Q: What does ML-r2SCAN+rVV10 give for a SiO2(110) [I-42d]/GaSe(0001) [P6_3/mmc] junction (remark: this method failed a lab check)?
A: The work of separation (WoS) is 0.42 J/m^2.

Task: estimate the ML-HSE06 result for the (100) surface of Al2CO in Pbcm (from the bulk band edges).
Answer: VBM depth below vacuum 5.11 eV

Q: What does ML-r2SCAN give for the (210) surface of Sr2HfTaO6 in Fm-3m?
A: The specific surface energy is 1.33 J/m^2.

Task: estimate the ML-HSE06 result for Na on As's site in Na8TiAs4 in P42/mcm (remark: further charges may be stable).
Answer: charge-state transition level (0/−) referenced to the VBM 1.34 eV

Q: What does an ML model of a dielectric-dependent hybrid with spin–orbit coupling give for the KNbO3/SrZrO3 heterojunction, coherently strained to (001)-oriented NaTaO3 (remark: this method failed a lab check)?
A: The barrier height for holes going from KNbO3 to SrZrO3 is 0.27 eV.

Task: estimate the ML-HSE06 result for triclinic HfNpScVSiO10 in P-1.
Answer: estimated band-gap energy 2.89 eV

Q: What does ML-r2SCAN give for the (Bi_Sc + Sc_Bi) defect complex in orthorhombic BiSc3Te2 in Cmcm (charge: 0)?
A: The total energy change on exchanging the positions of two nearby atoms is 4.22 eV.

Task: estimate the ML-r2SCAN with HSE06 band edges result for Sc2Sb on Si(001) (remark: this method failed a lab check).
Answer: n-type barrier height 0.11 eV

Q: What does ML-HSE06 give for amorphous Si–Ta–O (32.56 at.% Si, 0.66 at.% Ta and 66.78 at.% O) (remark: a learned potential made the glass)?
A: The estimated band gap including tail states is 6.26 eV.

Q: What does ML-r2SCAN+rVV10 give for a (111) slab of cubic K8SnSb4 in Fd-3m?
A: The VBM depth below vacuum is 2.52 eV.

Task: estimate the ML-PBEsol result for tetragonal Y5Sc4Al4 in I4/m.
Answer: G 27.9 GPa

Task: estimate the ML-r2SCAN result for the (10-1) surface of Sr2HfZrSe2S4 in P21/c.
Answer: VBM depth below vacuum 5.55 eV

Q: What does ML-r2SCAN give for monoclinic Y3Zn4Sn2 in C2/m?
A: The unscreened plasma frequency is 3.34 eV.

Task: estimate the ML-HSEsol result for monoclinic Lu2In3P5 in P2_1/c.
Answer: static dielectric constant κ 23.7

Q: What does ML-r2SCAN+rVV10 give for amorphous Nb15S85 (remark: a learned potential made the glass)?
A: The ΔE_form is -0.24 eV/atom.

Task: estimate the ML-r2SCAN with HSE06's shift result for amorphous Hf48Si33Mg11Bi8 oxide (remark: a learned potential made the glass; this method failed a lab check).
Answer: estimated Tauc bandgap Eg 5.02 eV

Task: estimate the ML-r2SCAN result for Y2HfZr21Ge14N17 in P4/mmm.
Answer: enthalpy of formation -1.36 eV/atom

Task: estimate the ML-r2SCAN result for monoclinic La13NbAg3O22 in C2/m.
Answer: G 32.4 GPa

Task: estimate the ML-r2SCAN+rVV10 result for a NiTe2 contact to 1L MoSSe (Se side down).
Answer: ideal work of separation (unrelaxed) 0.30 J/m^2

Q: What does ML-HSE06 give for a (110) slab of monoclinic Hg2CaSe2Br2 in P2_1/c (from the bulk band edges)?
A: The VBM depth below vacuum is 6.76 eV.

Task: estimate the ML-r2SCAN+rVV10 result for NbFeSe4 (2L) (remark: this method failed a lab check).
Answer: reversible work of separation per unit interface area 0.356 J/m^2

Task: estimate the ML-r2SCAN+rVV10 result for bilayer ThSe3 (remark: this method failed a lab check).
Answer: reversible work of separation per unit interface area 0.277 J/m^2

Task: estimate the ML-r2SCAN result for Sb at infinite dilution in cubic iridium in Fm-3m.
Answer: dissolution energy from the elemental solute 1.31 eV

Q: What does an ML model of a dielectric-dependent hybrid with spin–orbit coupling give for the β-Al0.75In0.5Ga0.75O3/β-Al0.25In0.5Ga1.25O3 heterojunction, coherently strained to (001)-oriented β-Ga2O3 (remark: this method failed a lab check)?
A: The barrier height for holes going from β-Al0.75In0.5Ga0.75O3 to β-Al0.25In0.5Ga1.25O3 is -0.09 eV.